hexagonal Zn4In7SnRh4 [P63/mmc] / ML-DFT (r2SCAN) / compression modulus 101 GPa
WB2 on Si(110), with segregated Ba / ML-r2SCAN with HSE06 band edges (remark: this method failed a lab check) / Schottky barrier Φ_n 0.39 eV
orthorhombic La21Zr7Sb29P [Cmmm] / ML-r2SCAN+rVV10 / plasma frequency ω_p 1.75 eV
orthorhombic Ca3AlAs3 [Pnma] / ML-r2SCAN+rVV10 / valence-band hole effective mass 0.63 mₑ
hexagonal RbZnSb [P63/mmc] / ML-r2SCAN+rVV10 (remark: without LO-TO splitting) / highest optical phonon frequency at Γ 203 cm-1
orthorhombic AgMgMoO4(OH) [Pnma] / ML-DFT (r2SCAN) / electron effective mass 2.66 mₑ
Ruddlesden-Popper Ca3Ti2O7(100) on a tetragonal ZnF2(100) substrate / ML-r2SCAN+rVV10 (remark: this method failed a lab check) / W_sep 1.05 J/m2
Rb3AgBe2F8 [P-3m1] / ML-DFT (r2SCAN) / valence-band hole effective mass 33 mₑ
junction between SiGe (Ge content 90.625%) and InGaP (In content 62.5%), coherently strained to (001)-oriented Si0.25Ge0.75 / ML-HSE06 + SOC (remark: this method failed a lab check) / valence-band edge of Si0.09375Ge0.90625 above that of In0.625Ga0.375P 0.84 eV
orthorhombic HfSnO4 (100) surface [P21212], from the bulk band edges / ML-DFT (r2SCAN) / ionization potential 7.92 eV
monoclinic NaGeNbO5 [C2/c], V_O^0 center, O-rich chemical potentials / ML-DFT (r2SCAN) / energy of formation 3.75 eV
tetragonal Ca4LaAsTe4 [I4/m] / ML-r2SCAN+rVV10 / valence-band hole effective mass 0.66 mₑ
tetragonal BaCu2GaSi [P4/nmm] / ML-DFT (r2SCAN) / estimated bandgap 0.00 eV
Nb3Ge [I-4], (110) surface / ML-RPBE / ΔE_O (RPBE) -1.96 eV
film of ScSi on InAs(110) / ML-DFT (r2SCAN) / interfacial energy γ -0.19 J/m2
cubic S4Sb6O13 (110) surface [I-43m], from the bulk band edges / ML-hybrid DFT (HSE06) / ionization potential 6.69 eV
NH4Be2(BO3)F2 [R3] / ML-r2SCAN+rVV10, averaged at 300 K / mean hole effective mass m_h* 4.3 mₑ
Nb5YC4 [Cm] / ML-DFT (r2SCAN) / shear modulus of elasticity 114 GPa
cubic SiCo2 [Fm-3m] / ML-r2SCAN, from the Fermi surface / direction-averaged plasma frequency 6.02 eV
junction between In0.5625Al0.0625Ga0.375As and AlPSb (Sb content 56.25%), coherently strained to (001)-oriented InAs / ML-HSE06 + SOC (remark: this method failed a lab check) / conduction-band edge of AlP0.4375Sb0.5625 above that of In0.5625Al0.0625Ga0.375As 0.74 eV
MgBr2 [P-3m1], (10-11) surface, from the bulk band edges / ML-hybrid DFT (HSE06) / ionization potential 8.23 eV
TeO2–Ta2O5 glass (79.5 mol% TeO2, 20.5 mol% Ta2O5) / ML-r2SCAN+rVV10 (remark: a learned potential made the glass) / mass per unit volume 6.22 g cm⁻³
Hf3Zn10Rh2 [F-43m] / ML-DFT-PBEsol / estimated bandgap 0.00 eV
δ-SrSiO3, Sc_Si center, in the growth environment that most promotes this defect / ML-r2SCAN with HSE06 band edges (remark: further charges may be stable) / defect formation energy E^f for a mid-gap Fermi level 1.18 eV